compound	space group	method	formation energy [eV/atom]
Gd₁₆Bi₂O₂₇	C2/m, no. 12	ML-r2SCAN	-3.45